Take the ML-estimated Debye temperature of CMo6Pd6 to be 578 kelvin. Take the ML-estimated thermal conductivity of Zn0.92Be0.08Se (F-43m, No. 216) to be 6.7 W/m·K. Take the ML-estimated bulk modulus K of Ni0.58Mn0.42O to be 150 gigapascals. Take the ML-estimated thermal conductivity of MgCuTe (P4/nmm) to be 3.04 W/m·K.